Estimated by a model fitted to DFT

Pa-3 FeS2(100) on P-4m2 Ga2AsP(001) [zincblende (100)]
functional: surrogate r²SCAN+rVV10
work of separation: 1.3 J/m²

Ir(001) on Ta2B(101) (CuAl2 structure)
functional: surrogate r²SCAN+rVV10
remark: this method has passed no lab check, and failed one on pairs that react
work of separation: 6.2 J/m²

InTe(100) [Fm-3m]/MoTe2(001) [P2_1/m] junction
functional: surrogate r²SCAN+rVV10
work of separation: 0.4 J/m²

Ti3B4(001) [Immm]/WSi2(001) [I4/mmm] junction
functional: surrogate r²SCAN+rVV10
work of separation: 3.8 J/m²

P4/mmm CuAu(110) on R3m Sb2TeSe2(0001)
functional: surrogate r²SCAN+rVV10
remark: this method failed a lab check: work of separation
work of separation: 0.9 J/m²

interface between Ni(111) and In2O3(0001) (corundum type)
functional: surrogate r²SCAN+rVV10
remark: this method failed a lab check: a work of adhesion's change between two substrates
work of separation: 1.6 J/m²

interface between Sb(0001) and paratellurite-type TeO2(101)
functional: surrogate r²SCAN+rVV10
remark: this method failed a lab check: a work of adhesion's change between two substrates
work of separation: 0.2 J/m²

FePt(100) [P4/mmm]/Ag2MoO4(110) [Fd-3m] junction
functional: surrogate r²SCAN+rVV10
remark: this method failed a lab check: work of separation
work of separation: 1.8 J/m²

Ti(0001) on TaN(10−11) (ε-TaN structure)
functional: surrogate r²SCAN+rVV10
remark: this method has passed no lab check, and failed one on pairs that react
work of separation: 4.7 J/m²

YbIn(110) [Pm-3m]/Nb3Au(110) [Pm-3n] junction
functional: surrogate r²SCAN+rVV10
work of separation: 3.2 J/m²

Sc3InN(100) [Pm-3m]/Sc2O3(100) [Ia-3] junction
functional: surrogate r²SCAN+rVV10
remark: this method failed a lab check: work of separation
work of separation: 1.7 J/m²

I41/amd YSi2(103) on Pm-3m TiIr3(100)
functional: surrogate r²SCAN+rVV10
work of separation: 5.5 J/m²